At the ML-DFT-r2SCAN level, the (10-10) surface of SrIrAu2Si2 in P-3m1 shows an electron work function of 4.0 eV.
According to ML-DFT-r2SCAN, the (100) Zr2Fe5AlB2 surface in Pbam has an electron work function of 4.1 eV.